Estimates, from a fitted model

ML-estimated thermal conductivity [W m⁻¹ K⁻¹]:
La3Se2NO 2.06
Cd0.93Be0.07S 5.1
BaCeSe2O 1.37
Sr0.1Pb0.9F2 0.87
Mg2GeS4 (Pnma) 2.05
TlLaSe2 (R-3m) 1.12
Eu2.964Pb0.036Fe5O12 4.37
TbAuO3 3.98